Neural-network predictions.

[ML-DFT-r2SCAN] Li2PtSi [F-43m], (110) surface: vacuum work function = 3.8 eV
[ML-r²SCAN+rVV10] LaZr2Pt [P42/n], (130) surface: vacuum work function = 3.3 eV